# Learned estimates of DFT results for real and hypothetical materials (not calculations)

ML-r2SCAN run on ScRuSb2 in P4/nmm finished: plasma frequency = 4.59 eV
ML-r2SCAN run on Zn₂Ti₃C in Pca2₁ finished: unscreened plasma frequency ω_p from the r²SCAN functional = 2.46 eV
ML-r2SCAN run on Au₄Pt₂Ni in I4̄m2 finished: plasma frequency = 4.67 eV
ML-r2SCAN run on PtNiLa₂B₂N₂ in P4̄m2 finished: plasma frequency = 3.81 eV
ML-r2SCAN run on ZrTa4Zn5 in P4/mmm finished: plasma frequency = 3.91 eV
ML-r2SCAN run on Ni₃Mn₂Sc₁₅Ge₁₅ in C2/m finished: plasma frequency = 1.51 eV
ML-r2SCAN run on Mg₂Sr₃Ba₄ in C2/m finished: plasma frequency = 1.66 eV
ML-r2SCAN run on Ca₃Al₂Ga₈B₂Pd in I4̄3m finished: plasma frequency = 3.26 eV
ML-r2SCAN run on Nb₂Sn₂O₅ in C2/m finished: plasma frequency = 3.18 eV
ML-r2SCAN run on Mg₄Pr₉ in I4/m finished: plasma frequency = 2.09 eV
ML-r2SCAN run on Pd₃CdCs₂F₁₂ in R3̄m finished: plasma frequency = 1.35 eV
ML-r2SCAN run on SrSn5 in R-3m finished: unscreened plasma frequency ω_p from the r²SCAN functional = 4.74 eV
ML-r2SCAN, from the Fermi surface run on Au₂Pt₂IrBiCu₂ in P3̄m1 finished: average Drude plasma frequency = 4.85 eV
ML-r2SCAN run on Au₃Sc₂ in P4/nmm finished: plasma frequency = 3.88 eV
ML-r2SCAN run on Sn₆AgBa in R3̄m finished: plasma frequency = 4.40 eV
ML-r2SCAN run on ordered LaGa₀.₅Al₃.₅ in P4̄m2 finished: plasma frequency = 4.47 eV